# Properties predicted by machine learning for materials that may not exist (not simulated directly)

Formula; Space group; System; Functional; Remark; Trap level Et − Ev (−1/0) [eV]
Cs2H8N4NaRb; Pnnm, orthorhombic; Ca(Rb); ML-hybrid DFT (HSE06); further charges may be stable; 4.09
AsIn3Na4S8; R-3m, rhombohedral; V(S); ML-DD-RSH-CAM; further charges may be stable; 2.28